1. Sc24P9SeS12N2 in No. 3: ML-DFT (r2SCAN) volume-normalized absorption cross section of a small nanosphere in water (700–1350 nm) 15.8 μm²/μm³